These calculated values have been blurred a little, so none is exact

Q: What does approximate HSE06 give for B on C's site next to Sn on C's site in C [Fd-3m]?
A: The charge-state transition level (1+/0) under the CBM is 4.2 eV.

Q: What does approximate HSE06 give for nitrogen on the oxygen site (NO) in ferroelectric orthorhombic hafnia?
A: The charge-state transition level (3+/2+) under the CBM is 4.13 eV.

Task: estimate the approximate HSE06 result for W on Hf's site next to interstitial H in HfZrO4 [Pc] (an ordered alloy).
Answer: charge-state transition level (0/1-) under the CBM 1.51 eV

Task: estimate the approximate HSE06 result for a pair made of fluorine on the oxygen site and magnesium on the aluminum site (FO–MgAl) in rhombohedral LAO.
Answer: charge-state transition level (1+/0) under the CBM 5.46 eV

Q: What does approximate HSE06 give for a pair made of boron on the silicon site and hafnium on the silicon site (BSi–HfSi) in alpha-quartz silica [P3_221] (remark: the host may rearrange around B_Si–Hf_Si(+1))?
A: The charge-state transition level (1+/0) under the CBM is 7.88 eV.

Q: What does approximate HSE06 give for a pair made of a zinc-on-gallium antisite and a zinc-on-gallium antisite (ZnGa–ZnGa) in monoclinic IGZO (InGaZnO4) [P2/m] (atomically ordered alloy)?
A: The charge-state transition level (0/1-) under the CBM is 2.21 eV.

Q: What does approximate HSE06 give for a pair made of silver on the zinc site and the hydrogen interstitial (Ag_{Zn}–H_{i}) in zinc-blende ZnS [F-43m]?
A: The charge-state transition level (1+/0) under the CBM is 3.38 eV.